Predictions of a model fitted to DFT (not calculations)

Task: estimate the ML model of a dielectric-dependent hybrid + SOC result for β-Al0.5Ga1.5O3/β-Al0.75In0.25GaO3 on β-In0.25Ga1.75O3(010) (remark: this method failed a lab check).
Answer: hole barrier from the first layer into the second 0.07 eV

Q: What does an ML model of a dielectric-dependent hybrid + SOC give for the CaHfO₃/LaAl₀.₂₅Sc₀.₇₅O₃ heterojunction, pseudomorphic on SrTiO₃(001) (remark: this method failed a lab check)?
A: The hole barrier from the first layer into the second is -0.50 eV.